However they are worded, all statements below give machine-learned estimates of the named method's results, not calculations or measurements. Some random noise has been added.

We report the ML-DFT-r2SCAN minimum segregation energy (interface minus semiconductor interior, at the most favourable site) for a single chromium interstitial at the Si(100) face beneath a layer of VGe2 (remark: an idealized interface) as -1.60 eV.
ML-DFT-r2SCAN predicts the segregation energy (minimum dopant energy over interface sites minus its energy within the semiconductor) for zinc at an interstitial site at the interface of Si(111) with an overlayer of Pd5In3 (relaxed from COD 1539292) (remark: an idealized interface) to be -1.8 eV.
Here the interface segregation energy (lowest-energy interface site minus semiconductor bulk site) for the Te_Si substitutional defect where Cd meets Si(111) (remark: an idealized interface) is given by ML-DFT-r2SCAN as -1.9 eV.
Note on substitutional magnesium on the Ge site at the interface that Ge(100) forms with Nb3Au2 (remark: an idealized interface): dopant segregation energy with ML-DFT-r2SCAN is -1.53 eV.
For Lu5Si3 on Si(100) with interstitial gold at the interface (remark: an idealized interface), the ML-DFT-r2SCAN dopant segregation energy is -2.65 eV.
In ML-DFT-r2SCAN, the segregation energy (final minus initial energy as the dopant leaves the semiconductor interior for the best interface site) associated with an extra silver atom between lattice sites at the interface of HfRh3 on Si(110) (remark: an idealized interface) is -3.26 eV.
The best-site segregation energy (interface minus semiconductor interior) for an extra gold atom between lattice sites located at the Si(100)/Sb boundary (remark: an idealized interface), according to ML-DFT-r2SCAN, is -2.88 eV.
When a single tellurium atom replacing Si at the interface of Si(110) with an overlayer of EuSi2 (remark: an idealized interface) is treated with ML-DFT-r2SCAN, the segregation energy (final minus initial energy as the dopant leaves the semiconductor interior for the best interface site) is about -3.0 eV.
Applied to phosphorus on a host lattice site at the GdSi/Ge(100) interface (remark: an idealized interface), ML-DFT-r2SCAN gives the energy of segregation (dopant at the optimal interface site minus dopant in the semiconductor) as -2.7 eV.
For the interfacial segregation energy (energy at the preferred interface site, taking the semiconductor interior as zero) for the ScNiSi (relaxed from COD 1523283)/Si(100) heterointerface hosting magnesium substituting for Si (remark: an idealized interface), the ML-DFT-r2SCAN value is -2.77 eV.
The ML-DFT-r2SCAN segregation energy (minimum dopant energy over interface sites minus its energy within the semiconductor) for tin occupying one Si site at an interface site in the Mg (hcp)/Si(111) stack (remark: an idealized interface) is -1.2 eV.
The value we adopt for the ML-DFT-r2SCAN segregation energy (minimum dopant energy over interface sites minus its energy within the semiconductor) of indium on a host lattice site sitting between the BaSi film and the Si(100) surface (remark: an idealized interface) is -2.1 eV.
Note on the oxygen interstitial at the interface between Cr and Ge(111) (remark: an idealized interface): best-site segregation energy with ML-DFT-r2SCAN is -0.71 eV.
